Surrogate-model predictions

When Ag at a Ga site next to interstitial H in β-Ga2O3 is calculated with estimated HSE06 (remark: shallow levels aren't counted), the charge transition level (0/-1) below the conduction band minimum is 2.62 eV.
When a Cu atom at an interstitial site beside Br substituting for O in baddeleyite-type HfO2 is calculated with surrogate HSE06 (remark: shallow levels aren't counted), the depth of the +5/+4 level below the CBM is 5.46 eV.
When the nearest-neighbour pair of the Be_i defect and a vacant Zr site in monoclinic ZrO2 in P21/c is calculated with ML-estimated HSE06 (remark: shallow levels aren't counted), the depth of the +2/+1 level below the CBM is 4.12 eV.
We ran ML-estimated HSE06 on Br occupying one N site immediately neighbouring substitutional La on the B site in hexagonal BN (remark: shallow levels aren't counted) and found that its transition level below conduction band (+3/+2) is 5.54 eV.
We ran estimated HSE06 on a complex of a single Si atom replacing O and the Mo_Sc substitutional defect at nearest-neighbour separation in bixbyite Sc2O3 (remark: shallow levels aren't counted) and found that its +7/+5 transition level relative to the CBM (downward) is 3.93 eV.
We ran surrogate HSE06 on a Sb_C substitution beside S on the C site in 4H-SiC (remark: shallow levels aren't counted) and found that its depth of the +3/+2 level below the CBM is 1 eV.
When B on Zn's site next to Mg on Zn's site in cubic ZnS is calculated with estimated HSE06 (remark: shallow levels aren't counted), the +1/-1 transition level relative to the CBM (downward) is 0.21 eV.
When P substituting for Ga in the first coordination shell of a single Y atom replacing Ga in alpha-GaN is calculated with surrogate HSE06 (remark: shallow levels aren't counted), the charge transition level (+2/0) below the conduction band minimum is 0.31 eV.
We ran surrogate HSE06 on a N_O substitution beside Ca replacing a Zn atom in wurtzite ZnO in P63mc (remark: shallow levels aren't counted) and found that its transition level below conduction band (+3/0) is 2.01 eV.
We ran estimated HSE06 on the Cr_i-H_i pair in diamond cubic Si in Fd-3m (remark: shallow levels aren't counted) and found that its distance of the +1/0 level below the conduction band is 0.9 eV.
We ran surrogate HSE06 on the Sb_Zr-Y_Zr complex in HfZrO4 in Pc (an ordered alloy) (remark: shallow levels aren't counted) and found that its -2/-3 transition level relative to the CBM (downward) is 0.14 eV.
We ran ML-HSE06 on a complex of Ba in place of one Mg atom and an extra, interstitial Mg atom in rock-salt MgO (remark: shallow levels aren't counted) and found that its distance of the +1/0 level below the conduction band is 0.83 eV.
We ran ML-estimated HSE06 on Si on the Ge sublattice and Sr substituting for Ge side by side in rutile GeO2 in P42/mnm (remark: shallow levels aren't counted) and found that its +1/0 transition level relative to the CBM (downward) is 3.23 eV.